Predictions of a model fitted to DFT for known or invented materials.

ML-r2SCAN gives amorphous Si47La41Al12 oxide (remark: a learned potential made the glass) a formation energy of -3.32 eV/atom. ML-r2SCAN gives the (010) face of yttrium gold sulfide Y2AuS4 (Pca2_1) a surface energy of 0.53 J/m². ML-r2SCAN with HSE06 band edges gives a N-for-Na substitution in Na-Ga-Sn compound NaGaSn7 (P3_1) (at the defect's most favorable μ limit) (remark: further charges may be stable) a formation energy with Fermi level in mid gap of 2.43 eV. ML-r2SCAN+rVV10, quasi-harmonic to first order predicts that the calcium thulium vanadium sulfide CaTm2V4S11 (P2_12_12) has a mean linear thermal expansion at 300 K by r2SCAN of 10.9 10⁻⁶/K. ML-HSE06 predicts that Co on Ti's site in TiSn2O4 (P42/mbc) (remark: further charges may be stable) has a transition level above valence band (0/-1) of 0.03 eV. ML-r2SCAN predicts that BaZrV2O8 (C2/m) (at 300 K) has an isotopically pure lattice thermal conductivity of 1.34 W/(m K). ML-r2SCAN+rVV10 gives amorphous 91.9SiO2·6.5P2O5·1.6La2O3 (remark: a learned potential made the glass) a density of 2.38 g/cm³. ML-r2SCAN+U gives BiW16O44 (P1) a mean electron effective mass of 1.04 electron masses. ML-r2SCAN+rVV10 on a learned potential's paths gives Zn_i diffusion in lanthanum zinc chloride La3ZnCl3 (I4_132) (path: the easiest) a migration barrier of 0.75 eV. ML-r2SCAN+rVV10 predicts that C30H24CoN8O10 (P-1) has an estimated band gap of 1.50 eV. ML-r2SCAN gives the (100) face of Au-Zn compound Au4Zn3 (Im-3m) a surface energy of 0.98 J/m². ML-r2SCAN+rVV10 gives CsRbSe3 (P21) a hole mass of 3.4 m_e. ML-r2SCAN gives the potassium lithium lead fluoride KLiPbF6 (P-31c) an estimated band gap of 4.48 eV. ML-r2SCAN with HSE06 band edges predicts that the AlN(10-10)/TiNi2Ga interface (remark: this method failed a lab check) has an electron barrier of 2.59 eV. ML-r2SCAN gives the strontium rhodium boride Sr2Rh5B4 (Cmmm) a shear modulus of 91 GPa. ML-HSE06 + spin-orbit coupling predicts that the Hg0.5Zn0.3125Mg0.1875Te/Cd0.625Hg0.375Te heterojunction on a (001) CdTe substrate (remark: this method failed a lab check) has an electron barrier from the first layer into the second of -0.13 eV. ML-r2SCAN+rVV10 gives the (10-12) face of beryllium sulfide BeS (P6_3mc) an ionization potential of 6.71 eV. ML-HSE06 gives Mg4InPSe4(10-10) (P6_3mc) (from the bulk band edges) an ionization potential of 5.87 eV. an ML model of the study of a defect (r2SCAN, against HSE06's band edges, with one trapped carrier's self-interaction removed) gives a Pb-for-Tl substitution in cubic Tl2O3 (remark: further charges may be stable) a defect's formation energy in mid-gap, under the growth that favours it of -0.64 eV. ML-r2SCAN gives ReO2Cl3 (Pnnm) a mean linear thermal expansion at 300 K of 29.2 ppm/K. ML-r2SCAN+rVV10 gives amorphous 60Al2O3·25.6WO3·14.4SiO2 (remark: a learned potential made the glass) a density of 3.97 g/cm³. ML-HSE06 gives K2SiO3 (Cmc21) an estimated band gap of 5.61 eV. ML-HSE06 + spin-orbit coupling gives the Al0.4375In0.5625As/Zn0.3125Mg0.6875Se0.1875Te0.8125 heterojunction on a (001) InP substrate (remark: this method failed a lab check) an electron barrier from the first layer into the second of 0.81 eV. ML-r2SCAN+rVV10 with HSE06 band edges predicts that fcc Al(100) on a rhombohedral NaBiO3(0001) substrate (remark: this method failed a lab check) has an electron barrier of -0.71 eV.